Output of a DFT surrogate for real and hypothetical materials:

BCdCuS<sub>3</sub> (Cc)
functional: ML-hybrid DFT (HSE06)
formation energy from the elements: -0.5 eV atom⁻¹

FH<sub>6</sub>IO<sub>3</sub>S<sub>8</sub> (P2<sub>1</sub>)
functional: ML-r²SCAN+rVV10
formation energy from the elements: -0.5 eV atom⁻¹

Ge<sub>5</sub>N<sub>8</sub>Sr<sub>2</sub> (Pmn2<sub>1</sub>)
functional: ML-DFT (r2SCAN)
formation energy from the elements: -0.5 eV atom⁻¹

ZrRuP2 (Cmc21)
functional: ML-r²SCAN+rVV10
formation energy from the elements: -1.0 eV atom⁻¹

IrN<sub>2</sub>Pd<sub>2</sub> (C2/c)
functional: ML-DFT (r2SCAN)
formation energy from the elements: 0.3 eV atom⁻¹

MgZn5GaAu3 (P2/m)
functional: ML-DFT (r2SCAN)
formation energy from the elements: -0.2 eV atom⁻¹

Ir<sub>3</sub>Mg<sub>2</sub>O<sub>4</sub>S<sub>8</sub>Zn<sub>4</sub> (C2/m)
functional: ML-DFT (r2SCAN)
formation energy from the elements: -1.1 eV atom⁻¹

Ni<sub>5</sub>Si (Cmcm)
functional: ML-DFT (r2SCAN)
formation energy from the elements: -0.2 eV atom⁻¹